## amorphous Ge5Te60S35
ML-r2SCAN+rVV10 results
remark: a learned potential made the glass
density: 4.71 g/cm³

## Sc3Si5 on top of F-terminated diamond(110)
ML-r2SCAN meta-GGA results
interface energy: -4.27 J/m²

## amorphous Nb0.72Si0.28O1.41N0.633
ML-r2SCAN meta-GGA results
remark: a learned potential made the glass
static dielectric constant: 19.7

## interface of PbSnO3 with BiInO3 grown on PbSnO3(001)
an ML model of a dielectric-dependent hybrid+SOC results
remark: this method failed a lab check
electron barrier from the first layer into the second: 0.66 eV

## FeF2(001)/As2Te3(100)
ML-r2SCAN+rVV10 with HSE06 band edges results
valence offset (film less substrate): -0.67 eV

## CsIr2Co2(0 0 1) surface (I4/mmm, tetragonal)
ML-r2SCAN meta-GGA results
work function: 1.51 eV

## Mn2FeCo9Sn6 (P-3m1, trigonal)
ML-r2SCAN, quasi-harmonic to first order results
mean linear thermal expansion at 300 K by r2SCAN: 13.4 10⁻⁶/K

## 1L-GaTe/Ta2Se
ML-r2SCAN+rVV10 results
unrelaxed work of separation: 0.27 J/m²

## Nd2Mn2O7 (Fd-3m, cubic)
ML-r2SCAN+U results
shear modulus: 105 GPa

## Ta2Se3(10-1)/rhombohedral MoS2(0001) junction
ML-r2SCAN+rVV10 results
remark: this method failed a lab check
work of separation: 0.30 J/m²

## amorphous (ZrO2)0.667(TiO2)0.24(La2O3)0.093
ML-r2SCAN+rVV10 results
remark: a learned potential made the glass
Young's modulus: 123 GPa

## monolayer SnO on Ca2N
ML-r2SCAN+rVV10 results
unrelaxed work of separation: 1.30 J/m²

## amorphous Al2O3/BeRu interface
ML-r2SCAN meta-GGA results
remark: a learned potential made the glass
unrelaxed work of separation: 2.46 J/m²

## amorphous Ba17As42Te15Se26
ML-r2SCAN+rVV10 results
remark: a learned potential made the glass
density: 4.99 g/cm³

## monoclinic HfO2(11-1)/SrF2(110)
ML-r2SCAN+rVV10 with HSE06 band edges results
valence offset (film less substrate): 2.86 eV

## amorphous SiO2/AuMn interface
ML-r2SCAN meta-GGA results
remark: a learned potential made the glass; this method failed a lab check
effective work function: 4.52 eV

## BaLa2CoS5 (Pnma)
ML-r2SCAN meta-GGA results
remark: without LO-TO splitting
highest zone-center phonon frequency: 347 cm-1

## Zn3In2Ge3(1 0 0) surface (Pnma, orthorhombic)
ML-r2SCAN meta-GGA results
surface energy: 0.56 J/m2

## LiSc(CN2)2 (Pbcn)
ML-r2SCANh results
formation energy: -0.84 eV/atom

## Cd16Hf7TiO32 (P4/mmm, tetragonal)
ML-PBE0 results
estimated band gap: 3.62 eV

## CoNiW2O8 (C2/m)
ML-r2SCAN+U+rVV10 results
bulk modulus: 151 GPa

## Sc4O4(OH)2S (C2/m, monoclinic)
ML-G0W0 with spin-orbit coupling results
estimated band gap: 4.19 eV

## Cu13Be3Al2 (P-6m2), (0001) surface
ML-RPBE results
adsorption energy of Cl by RPBE: -1.18 eV

## two-layer Hf5Se2Te4
ML-r2SCAN+rVV10 results
remark: this method failed a lab check
work of separation: 0.404 J/m²